Estimates, from a fitted model

Columns: ML-estimated formation enthalpy [eV/atom]; ML-estimated melting point [K]; ML-estimated bulk modulus [gigapascals]; ML-estimated Debye temperature Θ_D [K]; ML-estimated shear modulus [GPa]
Ag3ErCl6 (P21/c) | -1.43 716 27.4 146 7.6
Ni0.74Zn0.26O | -1.39 1940 188 554 81
Na2SnF6 | -2.92 980 31.3 306 16.9
AgH | 0.19 696 55 233 19.0
Ba2MgCl6 | -2.74 1058 33.1 227 14.7
MgP | -0.68 1467 62 462 37.5
Pm2Te3 | -1.64 1831 57 205 27.7
CsAgSe (Pnma, no. 62) | -0.84 950 17.4 126 8.0